Estimated by a model fitted to DFT

- film of tetragonal TaMoN (001) on cubic Cr$_{3}$Si (100): ML-r2SCAN+rVV10 work of separation 3.37 J/m2
- film of cubic HoAs (100) on cubic Rb$_{2}$O (111): ML-r2SCAN+rVV10 (remark: this method failed a lab check: work of separation) work of separation 0.38 J/m2
- Pm-3m MgPd(110) on Fm-3m VN(100): ML-r2SCAN+rVV10 work of separation 1.61 J/m2
- film of monoclinic Pt$_{3}$Si (11-1) on orthorhombic Fe$_{3}$Al$_{2}$Si$_{4}$ (010): ML-r2SCAN+rVV10 work of separation 3.77 J/m2
- film of tetragonal In (101) on orthorhombic FeAl$_{6}$ (001): ML-r2SCAN+rVV10 work of separation 1.6 J/m2
- film of cubic V (111) on tetragonal PdHg (101): ML-r2SCAN+rVV10 work of separation 3.27 J/m2
- film of cubic Co (111) on cubic ZrB$_{12}$ (111): ML-r2SCAN+rVV10 work of separation 5.56 J/m2
- Ir(001) on InTaO4(010) (wolframite structure): ML-r2SCAN+rVV10 (remark: this method failed a lab check: a work of adhesion's change between two substrates) work of separation 1.69 J/m2
- film of hexagonal SrCuAs (10-10) on cubic BaO (100): ML-r2SCAN+rVV10 work of separation 0.68 J/m2
- P2/c LuTaO4(010) on R-3m BaGeF6(10-10): ML-r2SCAN+rVV10 work of separation 0.64 J/m2
- Pd(001) on NaTaO3(010) (orthorhombic perovskite structure): ML-r2SCAN+rVV10 (remark: this method failed a lab check: a work of adhesion's change between two substrates) work of separation 0.79 J/m2
- film of tetragonal Sn (101) on cubic V$_{3}$Ge (111): ML-r2SCAN+rVV10 work of separation 3 J/m2
- film of tetragonal ZrH$_{2}$ (101) on monoclinic ScAl$_{3}$N$_{4}$ (010) [wurtzite (11-20)]: ML-r2SCAN+rVV10 (remark: this method failed a lab check: work of separation) work of separation 1.53 J/m2
- film of cubic Ti$_{3}$AlN (110) on hexagonal Zr$_{5}$Si$_{3}$ (10-10): ML-r2SCAN+rVV10 work of separation 4.28 J/m2
- film of hexagonal V$_{2}$AlC (0001) on cubic TiPtGe (100): ML-r2SCAN+rVV10 (remark: this method failed a lab check: work of separation) work of separation 4.1 J/m2
- film of cubic Ir$_{2}$P (100) on TiSi$_{2}$ (010) (Cmcm): ML-r2SCAN+rVV10 work of separation 5.61 J/m2
- film of trigonal IrGe$_{4}$ (0001) on hexagonal Ru (0001): ML-r2SCAN+rVV10 work of separation 3.65 J/m2
- film of hexagonal LaCu$_{2}$ (0001) on hexagonal NbGe$_{2}$ (0001): ML-r2SCAN+rVV10 work of separation 2.95 J/m2
- film of Cu (111) on C40-structured NbSi$_{2}$ (11−21): ML-r2SCAN+rVV10 (remark: this method has passed no lab check, and failed one on pairs that react) work of separation 3.39 J/m2
- film of orthorhombic Nb$_{2}$C (100) on cubic CrN (100): ML-r2SCAN+rVV10 (remark: this method failed a lab check: work of separation) work of separation 2.36 J/m2
- film of orthorhombic AuSn$_{4}$ (010) on cubic ScSb (100): ML-r2SCAN+rVV10 work of separation 0.76 J/m2
- Im-3m Cs(110) on P63mc BeO(11-20): ML-r2SCAN+rVV10 (remark: this method failed a lab check: work of separation) work of separation 0.43 J/m2
- film of cubic Ir$_{2}$P (110) on orthorhombic YGe (010): ML-r2SCAN+rVV10 work of separation 3.37 J/m2
- film of Mo (110) on cubic perovskite-structured KMgF$_{3}$ (110): ML-r2SCAN+rVV10 (remark: this method failed a lab check: a work of adhesion's change between two substrates) work of separation 0.73 J/m2